Task: estimate the ML-r2SCAN meta-GGA result for Fe4Co8GaGe3 (R-3m).
Answer: ρ0λ along the best axis 14.4 ×10⁻¹⁶ Ω m²

Task: estimate the ML-r2SCAN meta-GGA result for CaCoAgP (P4/nmm).
Answer: ρ0λ along the best axis 12.1 ×10⁻¹⁶ Ω m²